Surrogate-model predictions

formula, symmetry, system, functional, migration barrier [eV]
HfO2, Pca21, "C migration by the vacancy mechanism, polar orthorhombic, on Hf's site, paired with a vacancy of Hf, charge -4", ML-predicted r²SCAN, 3.02
4H-carborundum, -, "interstitial Cr (Cr_i) diffusion, q = +2", ML-estimated r²SCAN, 3.25
corundum aluminum(III) oxide, -, "interstitial Ru (Ru_i) diffusion, q = +3", ML-predicted HSE06, 4.09